Estimates, from a fitted model

# ML-estimated band gap energy [electron volts]; ML-estimated total thermal conductivity [W/(m K)]; ML-estimated high-frequency permittivity
MgBa2O3 | 4.97 1.77 3.59
RbCrV2O2.1Se4.9 | 0.84 1.11 6.4
BN0.3As0.7 | 1.32 69 8.8
Cd0.11Ba0.89Se | 3.03 1.41 5.1
GaAgSeTe | 1.44 0.91 7.8
Cs0.5Rb0.5H | 4.38 1.55 2.94
CuNb2S6 (space group P2_1/c) | 0.91 4.06 14.9
Cd0.95Ni0.05SF0.06 (space group P6_3mc) | 2.39 2.70 5.4